Q: What does ML-r²SCAN give for Zr-doped Ag at 600 K?
A: The free energy of segregation to grain boundaries is -0.1 eV.

Q: What does ML-r2SCAN+rVV10 give for the (10-1) surface of YGd3S6 in P21/m?
A: The ionization energy is 5.9 eV.